Formula	Space group	System	Method	Remark	Result
Ag<sub>8</sub>Hf	I4/mmm	-	ML-r2SCAN	-	elastic stiffness C13 94 GPa
amorphous 63.9ZrO<sub>2</sub>-30.6La<sub>2</sub>O<sub>3</sub>-5.4Sc<sub>2</sub>O<sub>3</sub> (mol%)	-	-	ML-r2SCAN+rVV10	a learned potential made the glass	mean bond distance 2.300 Å
Ho<sub>2</sub>Ir<sub>2</sub>O<sub>7</sub>	Fd-3m	-	ML-r2SCAN	-	v<sub>t</sub> 3.03 km s⁻¹
Mg14ZnSrO16	P4/mmm	at 300 K	ML-r2SCAN+U	-	lattice thermal conductivity 7.5 W/m-K
NaSnAs	R3m	-	ML-HSE06+D3	-	volumetric mass density 4.77 g/cm^3
NaTi<sub>2</sub>O<sub>3</sub>N<sub>2</sub>H<sub>3</sub>	P2<sub>1</sub>/m	-	ML-r2SCAN	-	lattice vibrational free energy at 600 K 52 meV per atom
Ca<sub>2</sub>InSi	P-6	-	ML-r2SCAN	-	v<sub>t</sub> 2.96 km s⁻¹
As<sub>12</sub>H<sub>8</sub>Cd<sub>2</sub>N<sub>4</sub>	C2/c	-	ML-r2SCAN+rVV10	-	bulk modulus 18 GPa
C<sub>3</sub>H<sub>4</sub>AuO<sub>5</sub>	Pbam	-	ML-r2SCAN+U+rVV10	-	elastic stiffness C33 47 GPa
Rh<sub>3</sub>Pt<sub>8</sub>IrMg<sub>12</sub>	P-31m	-	ML-r2SCAN	-	maximum local magnetic moment 0.337 Bohr magnetons
Y<sub>4</sub>PtAg	P4/mmm	-	ML-r2SCAN	-	electronic density of states at the Fermi level N(E<sub>F</sub>) 0.77 per eV per atom
VCo<sub>2</sub>Al<sub>3</sub>	P4/mmm	-	ML-r2SCAN	-	bulk resistivity × electron mean free path 24.3 ×10⁻¹⁶ Ω m²
Zr<sub>2</sub>MnAl<sub>3</sub>	R-3m	-	ML-r2SCAN	-	logarithmic volume derivative of the magnetic moment 0.98
BaSr2Al2Sb4	C2/m	-	ML-r2SCAN+rVV10	-	resistivity–mean free path product along the worst axis 708 ×10⁻¹⁶ Ω m²
Y<sub>2</sub>MgNi<sub>4</sub>Al<sub>3</sub>	P-4m2	-	ML-r2SCAN	-	binding energy per atom relative to free atoms (SOC included) 4.37 eV per atom
B3Sb5O12	I-43m	-	ML-r2SCAN	-	universal elastic anisotropy index 0.216